Surrogate-model predictions for possibly hypothetical materials (not simulated directly):

interface of In0.8125Al0.1875As0.25P0.75 with Hg0.125Zn0.125Cd0.3125Mg0.4375Se, pseudomorphic on GaAs0.0625P0.9375(001) by ML-HSE06 with spin–orbit coupling (remark: this method failed a lab check) → valence-band edge of In0.8125Al0.1875As0.25P0.75 above that of Hg0.125Zn0.125Cd0.3125Mg0.4375Se 0.66 eV
interface of Al0.3125Ga0.6875As with Cd0.1875Mg0.8125S, pseudomorphic on Ge(110) by ML-HSE06 with spin–orbit coupling (remark: this method failed a lab check) → valence-band edge of Al0.3125Ga0.6875As above that of Cd0.1875Mg0.8125S 2.26 eV
GaAs0.75Sb0.25/In0.0625Ga0.9375As0.9375P0.0625 on GaAs(110) by ML-HSE06 with spin–orbit coupling (remark: this method failed a lab check) → valence-band edge of GaAs0.75Sb0.25 above that of In0.0625Ga0.9375As0.9375P0.0625 0.40 eV
interface of Ge0.90625Sn0.09375 with In0.125Ga0.875As, pseudomorphic on AlP(001) by ML-HSE06 with spin–orbit coupling (remark: this method failed a lab check) → valence-band edge of Ge0.90625Sn0.09375 above that of In0.125Ga0.875As 0.79 eV
interface of CdS0.9375Te0.0625 with InP, pseudomorphic on AlAs0.6875Sb0.3125(001) by ML-HSE06 with spin–orbit coupling (remark: this method failed a lab check) → valence-band edge of CdS0.9375Te0.0625 above that of InP -0.61 eV
interface of Al0.1875Ga0.8125As with In0.0625Al0.9375As, pseudomorphic on Ge(110) by ML-HSE06 with spin–orbit coupling (remark: this method failed a lab check) → valence-band edge of Al0.1875Ga0.8125As above that of In0.0625Al0.9375As 0.40 eV
Si/Si0.75Ge0.25 on Ge(110) by ML-HSE06 with spin–orbit coupling (remark: this method failed a lab check) → valence-band edge of Si above that of Si0.75Ge0.25 -0.12 eV
interface of InAs0.9375Sb0.0625 with GaAs0.5625Sb0.4375, pseudomorphic on InAs(110) by ML-HSE06 with spin–orbit coupling (remark: this method failed a lab check) → valence-band edge of InAs0.9375Sb0.0625 above that of GaAs0.5625Sb0.4375 -0.34 eV
In0.8125Al0.1875P/InAs on InP(001) by ML-HSE06 with spin–orbit coupling (remark: this method failed a lab check) → valence-band edge of In0.8125Al0.1875P above that of InAs -0.62 eV
interface of InP with Al0.0625Ga0.9375As, pseudomorphic on Al0.25Ga0.75As(001) by ML-HSE06 with spin–orbit coupling (remark: this method failed a lab check) → valence-band edge of InP above that of Al0.0625Ga0.9375As -0.24 eV
interface of InAs0.0625P0.9375 with In0.25Al0.125Ga0.625As, pseudomorphic on GaAs(001) by ML-HSE06 with spin–orbit coupling (remark: this method failed a lab check) → valence-band edge of InAs0.0625P0.9375 above that of In0.25Al0.125Ga0.625As -0.27 eV
interface of Cd0.9375Mg0.0625Te with MgTe, pseudomorphic on CdTe(001) by ML-HSE06 with spin–orbit coupling (remark: this method failed a lab check) → valence-band edge of Cd0.9375Mg0.0625Te above that of MgTe 0.62 eV